Output of a DFT surrogate for materials that may not exist

Crystal  Space group  System  Functional  Work function Φ [eV]
(213)-oriented tetragonal Ti₅Ga₂Sn surface  I4/mcm  -  ML-DFT-r2SCAN  4.03
Sn2AsSe  R-3m  (10-14) surface  ML-DFT-r2SCAN  4.40
(114)-oriented tetragonal Mo₄N₂H surface  I-4m2  -  ML-r²SCAN+rVV10  4.16
(101)-oriented tetragonal V₄Cr₂Fe₄Si₅Ru₃ surface  P4  -  ML-DFT-r2SCAN  4.37
(10-10)-oriented hexagonal Zr₆CoAu₂ surface  P-62m  -  ML-DFT-r2SCAN  3.81
(102)-oriented orthorhombic Co₂Cu surface  Pnma  -  ML-DFT-PBEsol  4.88
MnCu14Al  Amm2  (031) surface  ML-DFT-r2SCAN  4.70
(105)-oriented tetragonal Sn₄Ag₃Bi₃ surface  P4/mmm  -  ML-DFT-r2SCAN  4.18
Ag2NiO5  C2/c  (11-2) surface  ML-DFT-r2SCAN  6.22
(11-20)-oriented hexagonal ScFeSn surface  P6₃/mmc  -  ML-DFT-PBEsol  4.19
Mg2F  P-3m1  (01-11) surface  ML-r²SCAN+rVV10  3.35
(101)-oriented orthorhombic SrRu₂B₂ surface  Fddd  -  ML-DFT-r2SCAN  3.11
Sr7YIn4Ni28  P-1  (001) surface  ML-DFT-r2SCAN  2.93
(0001)-oriented trigonal W₃Re₂B₄C₃ surface  P3m1  -  ML-r²SCAN+rVV10  5.04
(021)-oriented orthorhombic K₂HgPb surface  Cmcm  -  ML-r²SCAN+rVV10  2.25
(111)-oriented monoclinic AuTaFeVAs₂ surface  P2₁/m  -  ML-DFT-r2SCAN  4.55